Learned estimates of DFT results for known or invented materials (not simulated directly).

According to ML-DFT-HSE06, a vacant sodium site (Va_Na) in CaF6LaNa [No. 143] (remark: further charges may be stable) has a (0/−1) charge transition level above the VBM of 1.37 eV.
At the ML-DFT-HSE06 level, an iodine atom occupying a selenium lattice site (I_Se) in germanium selenide (GeSe) [No. 62] (remark: further charges may be stable) shows a (0/−1) charge transition level above the VBM of 1.30 eV.